Neural-network predictions for known or invented materials (not calculations):

ML-HSE06 predicts that a native H interstitial (H(i)) in C15H16AgN3O3S [P-1] (remark: further charges may be stable) has a charge-state transition level (0/1-) referenced to the VBM of 2.22 eV.

ML-r²SCAN with HSE06 band edges gives Li on Zn's site in Zn2SeS [P-4m2] (remark: further charges may be stable) a charge-state transition level (0/1-) referenced to the VBM of 0.15 eV.

ML-HSE06 predicts that O replacing F (O(F)) in 4M-YSeF (remark: further charges may be stable) has a charge-state transition level (0/1-) referenced to the VBM of 0.19 eV.

ML-r²SCAN+rVV10 with HSE06 band edges gives Li replacing Cd (Li(Cd)) in MgCdSe2 [P3m1] (remark: further charges may be stable) a charge-state transition level (0/1-) referenced to the VBM of 0.46 eV.

ML-HSE06 predicts that a vacancy on the Ti sublattice (V(Ti)) in Ag3Ti2Ge3P6 [I-43m] (remark: further charges may be stable) has a charge-state transition level (0/1-) referenced to the VBM of 0.24 eV.

ML-r²SCAN with HSE06 band edges predicts that Li on Ca's site in CaZrO3 [Pnma] (remark: further charges may be stable) has a charge-state transition level (0/1-) referenced to the VBM of 0.98 eV.

ML-r²SCAN+rVV10 with HSE06 band edges gives N on Se's site in Cu2Al2Te3Se [C2] (remark: further charges may be stable) a charge-state transition level (0/1-) referenced to the VBM of 0.04 eV.

ML-DD-RSH-CAM predicts that H in an interstitial position (H(i)) in majindeite (Mg2Mo3O8) (remark: further charges may be stable) has a charge-state transition level (0/1-) referenced to the VBM of 3.17 eV.

ML-r²SCAN with HSE06 band edges gives a native O interstitial (O(i)) in Ca2TiO4 [Pbam] (remark: further charges may be stable) a charge-state transition level (0/1-) referenced to the VBM of 2.15 eV.

ML-HSE06 gives Sc replacing Zr (Sc(Zr)) in ZrSiO4 [I4_1/amd] (remark: further charges may be stable) a charge-state transition level (0/1-) referenced to the VBM of 0.48 eV.

ML-r²SCAN with HSE06 band edges predicts that B replacing C (B(C)) in H20C24SeO4 [Cmce] (remark: further charges may be stable) has a charge-state transition level (0/1-) referenced to the VBM of 1.90 eV.

ML-r²SCAN with HSE06 band edges gives a vacancy on the O sublattice (V(O)) in FeAlTeO6 [P-31c] (remark: further charges may be stable) a charge-state transition level (0/1-) referenced to the VBM of 3.25 eV.

ML-DD-RSH-CAM predicts that Br on O's site in BaZn(BO3)F [P-6] (remark: further charges may be stable) has a charge-state transition level (0/1-) referenced to the VBM of 6.60 eV.

ML-DD-RSH-CAM gives Sb replacing Te (Sb(Te)) in MgMoTeO6 [P2_12_12] (remark: further charges may be stable) a charge-state transition level (0/1-) referenced to the VBM of 2.51 eV.

ML-r²SCAN with HSE06 band edges gives Fe on Ge's site in Rb2Ge4O9 [P63/m] (remark: further charges may be stable) a charge-state transition level (0/1-) referenced to the VBM of 2.49 eV.

ML-HSE06 gives a native Te interstitial (Te(i)) in MoTe2 [R3m] (remark: further charges may be stable) a charge-state transition level (0/1-) referenced to the VBM of 0.92 eV.